Estimates, from a fitted model

Columns: ML-estimated lattice constant a [Å]; ML-estimated average volume per atom [Å³]
Ba2CuMoO6 (Fm-3m): 6.9, 13.26
trigonal YCu₃(OH)₆Cl₃ (P3̄m1): 7.1, 11.79
CeIn4IrSi2 (P4/mmm): 4.49, 21.6
ZrSb2Co (P4/nmm): 3.99, 20.3
hexagonal MgBi₂ (P6₃/mmc): 5.29, 29.3
cubic SmAsPt (F4̄3m): 5.55, 20.8
CaNiB (I41md): 4.71, 15.90
Ho7GaCo4Ge12 (P4/m): 10.2, 18.28
hexagonal HoIrPt₄ (P6/mmm): 5.14, 17.11
rhombohedral LiScSe₂ (R3̄m): 3.87, 20.8
Ti2ZnC (P63/mmc): 3.04, 13.64
rhombohedral LuO₃Tm (R3̄c): 6.22, 13.51
rhombohedral K₀.₀₆Rb₀.₉₄PrSe₂ (R3̄m): 4.38, 32.5
hexagonal CsNaZnP₂O₁₁ (P6₁22): 9.0, 15.57
CeC (Fm-3m): 5.39, 18.72
cubic CeCu₄P₁₂ (Im3̄): 8.6, 16.79
trigonal ordered K₁.₅Li₀.₅SO₄ (P3̄m1): 5.46, 14.41
Cd0.9Al0.1Cr2Se3.88 (Fd-3m): 11.0, 22.0
rhombohedral LiAuC₂N₂ (R3̄): 5.76, 16.98
cubic Ni₀.₆₂Fe₀.₃₈Al₂O₄ (Fd3̄m): 8.4, 9.45
tetragonal BaSb₄Ir₂ (P4/ncc): 9.3, 25.2
hexagonal HoMnNi₄ (P6/mmm): 5.78, 14.00
cubic Mn₂IrO₄ (Fd3̄m): 8.9, 11.43
rhombohedral CsLaSe₂ (R3̄m): 4.47, 35.8
hexagonal SrGe₃PbO₉ (P6̄c2): 7.7, 14.25
tetragonal Yb₂BeIn₈ (P4/mmm): 4.83, 24.0
hexagonal Cu₀.₆₃Cd₀.₃₇ (P6₃/mmc): 4.66, 14.82
La4InSb0.95As0.05S9 (P41212): 10.4, 24.8
cubic In₂Cd₃Ge₃O₁₂ (Ia3̄d): 12.1, 12.31
cubic Pt₆Ni₁₆Si₇ (Fm3̄m): 5.15, 11.76
tetragonal PbZn₀.₂₈₃Nb₀.₅₆₇Ti₀.₁₄₈₅Ce₀.₀₀₁₅O₃ (P4mm): 4.14, 13.58
tetragonal VGeTe (P4/nmm): 3.68, 20.2